Estimates for ideal, clean interfaces

| compound | theory | remark | work of separation W_sep [J/m²] |
|---|---|---|---|
| Ru(0001) (P63/mmc) on a LaZn(110) (Pm-3m) substrate | surrogate r²SCAN+rVV10 | - | 3.45 |
| TaAs(001) (I41md) on a HfO2(100) (Pca21) substrate | surrogate r²SCAN+rVV10 | this method failed a lab check: work of separation | 1.2 |
| CuCrO2(1-102) (R-3m) on an YPtSb(100) (F-43m) substrate | surrogate r²SCAN+rVV10 | - | 1.14 |
| V3B2(100) (P4/mbm) on a PbClF(001) (P4/nmm) substrate | surrogate r²SCAN+rVV10 | this method failed a lab check: work of separation | 1.57 |